Within ML-r2SCAN+rVV10, CaSb₂O₄ (No. 5) is found to have a hole eff. mass of 2.5 mₑ.
Within ML-r2SCAN+rVV10, Na₃SmBr₆ (No. 118) is found to have a hole eff. mass of 4 mₑ.